| Crystal | Symmetry | System | Method | Remark | Result |
|---|---|---|---|---|---|
| Bi3SbSe6 | P2_1/m | - | ML-r2SCAN and r2SCAN+rVV10 | - | ε_inf 14.5 |
| GaAs0.3125P0.5Sb0.1875/In0.125Al0.125Ga0.75P, coherently strained to (001)-oriented GaAs | - | - | ML-HSE06 + SOC | this method failed a lab check | conduction band step from GaAs0.3125P0.5Sb0.1875 to In0.125Al0.125Ga0.75P -0.18 eV |
| Zr2TaPd | P4/mmm | - | ML-DFT (r2SCAN) | - | electrical resistivity at 300 K 27.3 uOhm cm |
| RbRhCS4 | I4/mcm | - | ML-r2SCAN+rVV10 | - | m_e* 0.89 mₑ |
| non-crystalline Sc21.2Al18.8O60 | - | - | ML-r2SCAN with HSE06's shift | a learned potential made the glass; this method failed a lab check | estimated Tauc gap 5.68 eV |
| calcium molybdate | C2/m | native oxygen interstitial | ML-hybrid DFT (HSE06) | further charges may be stable | charge-state transition level (0/+1) referenced to the VBM 1.47 eV |
| non-crystalline Mg17.2Si16.7Sr10.1O46.5N9.5 | - | - | an ML model of a learned potential | - | density (d) 3.28 g/cc |
| PCuS | P1 | (10-1) facet | ML-DFT (r2SCAN) | - | r²SCAN adsorption energy of H -0.27 eV |
| GaBAs2 | P-4m2 | - | ML-DFT (r2SCAN) | - | mean linear CTE at 300 K 5.6 10⁻⁶/K |
| ScF3 | R-3c | - | ML-DFT (r2SCAN) | - | static dielectric constant ε_0 7.6 |
| non-crystalline phosphorus-selenium-sulfur (8 at.% P, 37 at.% Se and 55 at.% S) | - | - | ML-r2SCAN+rVV10 | a learned potential made the glass | mass per unit volume 2.84 g/cc |
| Al12SiGe2As9 | P3 | (10-12) facet | ML-RPBE | - | hydrogen adsorption energy calculated with the RPBE functional -0.31 eV |
| Hg4Ag4Si2Te9 | Pbam | - | ML-r2SCAN+rVV10 | - | estimated electronic band gap 0.50 eV |
| Mg3FeSbO7 | Cmcm | (010) facet | ML-r2SCAN+U | - | ionization energy 6.45 eV |
| Ac4La8W4Cl10O25 | Cm | - | ML-hybrid DFT (HSE06) | - | ε_inf 3.94 |
| Zr4AlV3Fe5Ni | F-43m | - | ML-r2SCAN, quasi-harmonic to first order | - | direction-averaged linear expansion coefficient α_L(300 K) computed with the r2SCAN functional 8.7 10⁻⁶/K |
| Ti3AlC2/AlGaSb2(001) Schottky junction | - | - | ML-r2SCAN with HSE06 band edges | this method failed a lab check | Φ_Bn 0.46 eV |
| Cu3RuO6 | R-3 | - | ML-DFT (r2SCAN) | - | E_f -0.75 eV atom⁻¹ |
| Zr2Cu | P6_3/mmc | (0001) facet | ML-DFT (r2SCAN) | - | E_vac − E_F 3.51 eV |
| Ba2TiFeO5 | P2_1/c | - | ML-hybrid DFT (HSE06) | - | ε_inf 3.99 |
| Tl4In4SbAs7 | C2 | As on Tl's site, in the growth that favours it most | ML-r2SCAN with HSE06 band edges | further charges may be stable | formation energy with the Fermi level at midgap 1.13 eV |
| CdTa on amorphous Al2O3 | - | - | ML-DFT (r2SCAN) | a learned potential made the glass; this method failed a lab check | Φ_m,eff 3.84 eV |
| Li6MgTe4 | R-3m | - | ML-r2SCAN+rVV10, without spin-orbit coupling, averaged at 300 K, over all directions | - | direction-averaged hole mass 0.74 mₑ |
| Na3TaSe2S2 | Fmm2 | - | ML-r2SCAN+rVV10 | - | hole effective mass m_h* 1.26 mₑ |
| ordered TiFeSi1.5Ge0.5Ag | I-4m2 | - | ML-DFT (r2SCAN) | - | bulk modulus B_0 126 GPa |
| silver metagermanate | P2_12_12_1 | iridium-on-germanium substitution | ML-r2SCAN with HSE06 band edges | further charges may be stable | charge-state transition level (−1/0) referenced to the VBM 1.27 eV |
| YPSe3S | P-1 | arsenic-on-selenium substitution | ML-hybrid DFT (HSE06) | further charges may be stable | charge-state transition level (−1/0) referenced to the VBM 1.29 eV |
| Cs2ZrMoO6 | Fm-3m | - | ML-r2SCANh | - | static dielectric constant ε_0 94 |
| SrPdAl3 | Cmcm | (011) surface | ML-DFT (r2SCAN) | - | E_vac − E_F 3.71 eV |
| Ra6Al4Cd3N26 | Amm2 | - | ML-hybrid DFT (HSE06) | - | estimated electronic band gap 1.74 eV |
| ordered Y2Al1.2Ga1.8Cu | Pma2 | - | ML-DFT (r2SCAN) | - | bulk modulus B_0 84 GPa |
| antiperovskite trisodium oxybromide | - | (110) facet | ML-r2SCAN+rVV10 | - | surface energy σ 0.61 J m-2 |